Machine-learning estimates, not calculations

cubic Fe₃Si (100)/orthorhombic SrSnO₃ (001) interface; surrogate r2SCAN+rVV10 (remark: this method failed a lab check: work of separation); work of separation 2.84 J/m²
Ibam SiSe2(100) on Pna21 BeSiN2(100); surrogate r2SCAN+rVV10; work of separation 0.43 J/m²
orthorhombic PtGeSe (010)/orthorhombic Li₃PO₄ (101) interface; surrogate r2SCAN+rVV10; work of separation 0.32 J/m²
cubic Pt (110)/cubic Mo₃Ge (100) interface; surrogate r2SCAN+rVV10; work of separation 5.52 J/m²
cubic Ta (110)/tetragonal Ga₂Te₅ (100) interface; surrogate r2SCAN+rVV10 (remark: this method failed a lab check: work of separation); work of separation 2.38 J/m²
cubic Pt (100)/tetragonal TiH₂ (101) interface; surrogate r2SCAN+rVV10; work of separation 4.27 J/m²
cubic ScAl₃ (100)/tetragonal AgAlS₂ (101) interface; surrogate r2SCAN+rVV10 (remark: this method failed a lab check: work of separation); work of separation 1.55 J/m²
cubic La (111)/cubic ScPd₃ (111) interface; surrogate r2SCAN+rVV10; work of separation 2.95 J/m²
TaN (10-10) (P-6m2)/TiO₂ (110) (P4₂/mnm) interface; surrogate r2SCAN+rVV10 (remark: this method failed a lab check: work of separation); work of separation 1.2 J/m²
cubic YB₆ (110)/cubic Ti₃InN (100) interface; surrogate r2SCAN+rVV10; work of separation 3.89 J/m²
P6/mmm SrPd5(10-10) on I4/mcm TlInSe2(211); surrogate r2SCAN+rVV10 (remark: this method failed a lab check: work of separation); work of separation 1.86 J/m²
rhombohedral RbYS₂ (10-14)/orthorhombic CaCl₂ (110) interface; surrogate r2SCAN+rVV10; work of separation 0.59 J/m²